Surrogate-model predictions

| Crystal | Functional | Remark | Work of separation [J/m²] |
|---|---|---|---|
| hexagonal MgB2(0001)/cubic ZrO2(111) | ML-r2SCAN+rVV10 | this method failed a lab check: work of separation | 1.24 |
| tetragonal Zr2Si(001)/orthorhombic Ba2ZnAs2(010) | ML-r2SCAN+rVV10 | this method failed a lab check: work of separation | 1.67 |
| cubic CdS(110)/tetragonal CuGaSe2(101) | ML-r2SCAN+rVV10 | - | 0.54 |
| orthorhombic W2C(101)/orthorhombic TlF3(010) | ML-r2SCAN+rVV10 | this method failed a lab check: work of separation | 4.65 |